| compound | space group | method | optical polarizability [Å³ per formula unit] |
|---|---|---|---|
| orthorhombic O3Rb3SeV | Fdd2 | ML-r2SCAN meta-GGA | 18.7 |
| rhombohedral GaPTeZn | R3m | ML-HSE06 hybrid DFT | 16.6 |
| orthorhombic strontium yttrium tantalum selenide (Sr2YTaSe6) | Ama2 | ML-HSE06 hybrid DFT | 43.5 |
| orthorhombic zinc platinum oxide (Zn2PtO4) | Imma | ML-HSE06 hybrid DFT | 10.8 |
| YTlSnSe2S | C2 | ML-r²SCAN and r²SCAN+rVV10 | 29.8 |
| monoclinic silver calcium tin sulfide (Ag2CaSnS4) | P2 | ML-HSE06 hybrid DFT | 29.2 |
| CsSrSb | P63/mmc | ML-r²SCAN and r²SCAN+rVV10 | 20.7 |
| trigonal gadolinium iron molybdenum oxide (GdFeMoO6) | P-31c | ML-r²SCAN+U and HSE06 | 15.7 |
| orthorhombic lanthanum magnesium manganese selenide (La2MgMnSe5) | Cmc21 | ML-r2SCAN meta-GGA | 36.9 |
| tetragonal As4BCuSi2 | I-4 | ML-HSE06 hybrid DFT | 27.2 |
| ZnZrF6 | R-3 | ML-HSE06 hybrid DFT | 7.7 |
| BaCuFeO3 | Pc | ML-r²SCAN+U and HSE06 | 12.0 |
| monoclinic F6ORb2W | Cm | ML-HSE06 hybrid DFT | 11.5 |
| orthorhombic As6Ga2InSc2Tl | Imm2 | ML-r²SCAN and r²SCAN+rVV10 | 49.7 |
| BaZr(PO4)2 | C2/m | ML-HSE06 hybrid DFT | 16.0 |
| tetragonal Ag2CdGeS4 | I-4 | ML-HSE06 hybrid DFT | 27.5 |
| monoclinic Ca4O9V2 | P21 | ML-HSE06 hybrid DFT | 22.2 |
| cubic potassium monoxide | Fm-3m | ML-HSE06 hybrid DFT | 5.50 |
| CrTa3(PO4)6 | R3 | ML-r²SCAN+U and HSE06 | 44.2 |
| hexagonal strontium tin oxide (SrSn3O4) | P-62c | ML-r2SCAN meta-GGA | 20.8 |
| orthorhombic Li2MoO7P2 | Imma | ML-r2SCAN meta-GGA | 14.1 |
| ZnHf2O5 | Cmcm | ML-HSE06 hybrid DFT | 12.0 |
| orthorhombic BeCa2F4O4S | Amm2 | ML-HSE06 hybrid DFT | 10.1 |
| monoclinic BrCa2CrO3 | P21/c | ML-r²SCAN+U+rVV10 and HSE06 | 12.0 |